Crystal	Symmetry	Method	Remark	Result
NaNd2NbO6	C2/m	ML-DFT (r2SCAN)	4f levels left out	estimated smallest valence-to-conduction band separation at the same k-point 4.27 eV
Ba₂NaS₄SiSr₂	P4̄	ML-r2SCAN+rVV10 and r2SCAN	-	h⁺ polaron binding energy 96 meV
Ag₂PdZn₃	P4/mmm	ML-DFT (r2SCAN)	-	width of the hyperbolic region 0.000 eV
CrGa₁₀Pd₄Rh₇Sc₂	Pmmm	ML-DFT (r2SCAN)	-	DOS at the Fermi level 0.319 per eV per atom
Hf4WC5	P-4m2	ML-r2SCAN+rVV10	-	Young's modulus 498 GPa
BaGa2PdH8	P42/mmc	ML-r2SCAN shifted to the HSE06 gap	-	c-axis refractive index at 589 nm 2.35
Rb2Sb8O21	C2/m	ML-r2SCAN shifted to the HSE06 gap	-	birefringence value (Δn) at λ = 589 nm 0.0250
Cs3Ge2I4Br3	Immm	ML-r2SCAN+rVV10	-	crystal density 4.44 g/cm^3